Estimates, from a fitted model

# ML-estimated bandgap [electronvolts]; ML-estimated coefficient of thermal conductivity [W/(m K)]
orthorhombic Ba2GdGa0.7In0.3S5 [Cmc2_1, #36] is 3.12 0.9
In0.1Al0.9N is 4.96 19
AgAs2O [Pbca] is 1.35 1.2
Zn0.02In0.98Te0.02Sb0.98 is 0.31 6.6
O4PrSb is 3.75 4.5
CsZn2CrO4 is 2.75 2.2
SeSr3Te2 is 3.53 3.8
Co0.134Rh0.536S2 is 1.20 6.5
Ge0.06TePb0.94 is 0.30 1.7
tetragonal LiGa0.75Al0.25Te2 [I-42d, #122] is 2.17 3.3
CI7P3Sb4 is 1.37 0.79
Be2O4Pb is 2.76 7.4
Mn0.9Sr0.1Nd2O4 is 3.05 2.2
Gd2Te2.82S0.18 is 0.86 0.9
Na0.81Ag2.19MoO4F is 3.19 0.71
Mg3Sb0.37Bi1.63 is 0.11 1.2
Ca2CuN2 is 1.17 4.6
CeSe7SnY3 is 1.10 0.70
Cs3Bi1.39Sb0.61Br9 is 2.44 0.24
Ti0.6Ge0.4O2 is 3.21 5.6
Hg2Rb4S13Sb6 is 2.04 0.67
FeSe1.9997P0.0003 is 0.97 5.4
La2SnSe5 is 0.77 0.9
Ta0.7Na0.3ScAs2O7 is 4.01 2.2
Eu2Zn0.85Pb0.15Ge2S6O is 2.31 1.2
Sr4Pt0.8Ni0.2Zr3O12 is 2.75 2.5
ZnAs1.8Sb0.2 is 0.90 2.9
Cd2NF0.3H0.7 is 1.59 3.0
Ti0.27W0.73S1.44Se0.56 is 0.99 7.8
tetragonal B8Cu12Mn17O58 [P-4, #81] is 1.54 4.3
InBiS3 is 1.39 0.8
Zr0.35Ti0.65Se2 is 0.20 2.8